According to ML-r2SCAN, Ca3IrTa in Fmmm has a reflectance at 633 nm of 53 %.

At the ML-r2SCAN level, Mo2Hf in P63/mmc shows a reflectance at 633 nm of 62 %.

At the ML-r2SCAN level, SrCa2Pr6MgZn9 in Pmn21 shows a reflectance at 633 nm of 59 %.

According to ML-r2SCAN, Mg8Pd2Ni in C2/m has a reflectance at 633 nm of 70 %.

According to ML-r2SCAN, ordered Mg2.5Zn0.5In2 in P4/mmm has a reflectance at 633 nm of 79 %.

At the ML-r2SCAN level, CaAg3Al2 in Cmcm shows a reflectance at 633 nm of 60 %.

At the ML-r2SCAN level, Ba6Mg8In4Ag3Au9 in P-4m2 shows a reflectance at 633 nm of 68 %.

According to ML-r2SCAN, BaMg3Ta14Nb2Rh in Cm has a reflectance at 633 nm of 59 %.

According to ML-r2SCAN, BaPtCuSb2 in P4/nmm has a reflectance at 633 nm of 36 %.

At the ML-r2SCAN level, SnMg2Pd9 in R-3m shows a reflectance at 633 nm of 64 %.

According to ML-r2SCAN, ZrIrPd2Al4 in R-3m has a reflectance at 633 nm of 51 %.

At the ML-r2SCAN level, MnInSi in I4/mmm shows a reflectance at 633 nm of 50 %.

At the ML-r2SCAN level, Cu5Au6Ge in Cmmm shows a reflectance at 633 nm of 74 %.

At the ML-r2SCAN level, Ta7IrGa2 in P2/m shows a reflectance at 633 nm of 57 %.

At the ML-r2SCAN level, Hf2Zr3Sb3 in P21/m shows a reflectance at 633 nm of 50 %.

At the ML-r2SCAN level, CrRh2CoN in P4/mmm shows a reflectance at 633 nm of 63 %.

At the ML-r2SCAN level, ordered LaAl0.5Ga1.5Zn2 in P-4m2 shows a reflectance at 633 nm of 56 %.

At the ML-r2SCAN level, Ca2MgZnN in P4/mmm shows a reflectance at 633 nm of 28 %.

At the ML-r2SCAN level, Ca3La6AlZn9Sn3Pd12 in P4/mmm shows a reflectance at 633 nm of 59 %.

At the ML-r2SCAN level, Ca4Al24Bi2As21N4 in F-43m shows a reflectance at 633 nm of 26 %.

According to ML-r2SCAN, Ca2Ag4Al5 in Immm has a reflectance at 633 nm of 61 %.

At the ML-r2SCAN level, LaPtAgGa2 in Cmc21 shows a reflectance at 633 nm of 60 %.

At the ML-r2SCAN level, Ca8Mg2Al in Imm2 shows a reflectance at 633 nm of 67 %.

According to ML-r2SCAN, Os2Co3Ga in P4/mmm has a reflectance at 633 nm of 63 %.